Calculated results with some random noise added

## AlAs, vacancy-assisted Sn on Al sites (with V_Al) in the -2 charge state, zinc-blende
approximate r2SCAN results
migration enthalpy (in all three dimensions): 2.04 eV

## Ga2O3 [C2/m], Zr(i) carrying total charge +4, β-phase
approximate r2SCAN results
remark: In r2SCAN a form with the displaced host atom further from the guest, or the host further rearranged, lies up to 0.2 eV below the lowest compact form
migration energy (along [0 1 0]): 1.39 eV